Estimated by a model fitted to DFT

1. BeO, Zr_Be–V_Be complex in the 0 charge state, wurtzite: surrogate r2SCAN activation energy for migration 2.47 eV
2. zinc-blende GaSb, Ga-site Ta with an adjacent Ga vacancy [-3]: ML-r2SCAN migration barrier 1.89 eV
3. GaP (space group F-43m), O hopping via vacancies, zinc-blende, on P's site, paired with a vacancy of P, charge -2: ML-predicted r2SCAN kinetic barrier to long-range diffusion 2.8 eV
4. Si (space group Fd-3m), Sn migration by the interstitial mechanism, diamond-cubic, charge +1: ML-HSE06 migration barrier 1.06 eV
5. GeO2 (space group P42/mnm), S hopping via vacancies, rutile, on O's site, paired with a vacancy of O, charge +2: ML-estimated r2SCAN diffusion barrier 2.52 eV
6. GaN, Ag atom at an interstitial site [+1], wurtzite: surrogate r2SCAN rate-limiting migration barrier 0.79 eV
7. bulk hexagonal BN, diffusing Co interstitials, q = -1: ML-predicted r2SCAN migration enthalpy 0.23 eV
8. SiO2 (space group P3221), substitutional As on the O sublattice diffusing with a O vacancy [-1], α-quartz: surrogate r2SCAN diffusion barrier 4.6 eV
9. InGaAs2 (space group P-4m2), +4 state of the interstitial Hf atom, ordered zinc-blende: surrogate r2SCAN activation energy for migration 1.66 eV
10. Y2O3 (space group Ia-3), Ge migration by the interstitial mechanism, bixbyite, charge +2: ML-r2SCAN migration barrier 1.56 eV
11. zinc-blende CdTe, N_Te bound to a nearest-neighbour Te vacancy with charge +1: ML-r2SCAN rate-limiting migration barrier 1.51 eV
12. C, mobile interstitial Cr in charge state 0, diamond-cubic: surrogate r2SCAN activation energy for migration 2.31 eV